* SiSe (space group Cm): ML-r2SCAN+rVV10 ΔE to next CB 1.10 eV